However they are worded, all statements below give machine-learned estimates of the named method's results, not calculations or measurements. Some random noise has been added.

Applied to Ni(001)/rutile-type RuO2(110) with Zr at 8.9 atoms per nm² between film and substrate (remark: this method has passed no lab check, and failed one on pairs that react), ML-predicted r2SCAN+rVV10 gives the interfacial work of separation as 3.1 J/m².
System: W(110) on Ti-ended Mn5Si3-type Ti5Si3(0001) with an amount of H equivalent to 0.20 ML between them (remark: not checked against measurements); functional: ML-predicted r2SCAN; relaxed work of adhesion: 2.9 J/m2.
Evaluating the relaxed work of separation for Cu(111) on Co2Si-type Ni2Si(210) with Cl impurities at 9.7e14 cm⁻² between them (remark: not checked against measurements) with ML-predicted r2SCAN gives about 0.5 J/m².
Here the relaxed work of separation (impurity left on the energetically preferred surface) for the Au(001)/rutile-type OsO2(110) interface with 6.2e14 atoms/cm² of P (remark: this method has passed no lab check, and failed one on pairs that react) is given by ML-predicted r2SCAN+rVV10 as 1.70 J/m2.
The ML-predicted r2SCAN value of the work of adhesion (energy per area to part the interface into relaxed surfaces, leaving the impurity where the energy is lower) for the Ru(0001)/baddeleyite-type HfO2(-111) stack with 1/4 ML of Cl between the layers (remark: not checked against measurements) is 0.0 J/m2.
The relaxed film-substrate work of separation obtained with ML-predicted r2SCAN for NiAl(110) on K-ended cubic perovskite-type KMgF3(001) with 8.5 atoms of F per square nanometre where the two meet (remark: not checked against measurements) is 0.38 J/m2.
If you need the relaxed work of separation for Al(001) on MgO(001) (rock salt structure) with an amount of P equivalent to 0.40 ML between them (remark: this method failed a lab check: a work of adhesion's change between two substrates), ML-predicted r2SCAN+rVV10 gives 0.6 J/m².
Checked the ML-predicted r2SCAN+rVV10 work of adhesion (energy per area to part the interface into relaxed surfaces, leaving the impurity where the energy is lower) for the interface between Ag(111) and Pd2Si(10-11) (Fe2P structure) containing Mn at an areal density of 7.0 nm^-2 (remark: this method has passed no lab check, and failed one on pairs that react) and got about 2.29 J/m2.
The relaxed film-substrate work of separation that ML-predicted r2SCAN assigns to the Ga(010)/NiSi2(110) (fluorite structure) junction incorporating S at an areal density of 8.8 nm^-2 (remark: not checked against measurements) is 0.7 J/m².
The relaxed film-substrate work of separation obtained with ML-predicted r2SCAN for the Sb(0001)/Ta-ended Ta2N(0001) (ε-Fe2N structure) junction incorporating S at 11.0 atoms per nm² (remark: not checked against measurements) is about 0.10 J/m².
Modelling Cr(110) in contact with Ta2C(0001) (anti-CdI2 structure) across an interface containing 4.4 atoms of C per square nanometre (remark: this method has passed no lab check, and failed one on pairs that react) with ML-predicted r2SCAN+rVV10, one finds that the film-substrate work of separation (including relaxation, with the impurity remaining on the surface where it is more stable) is 5.5 J/m².
The ML-predicted r2SCAN result for the relaxed adhesion energy (work per area to split the interface, minimized over which surface keeps the impurity) of TiAl(101)/La2SiO5(-101) (X1 oxyorthosilicate structure) with 12.4 O atoms per square nanometre between film and substrate (remark: not checked against measurements) is 0.82 J/m2.
Question: For AgMg(110) on In2O3(110) (bixbyite structure) with 7.6 atoms of S per square nanometre where the two meet (remark: this method failed a lab check: a work of adhesion's change between two substrates), what is the separation energy per unit area (after relaxation, impurity kept on the side that minimizes the energy) in ML-predicted r2SCAN+rVV10? Answer: about 1.7 J/m2.
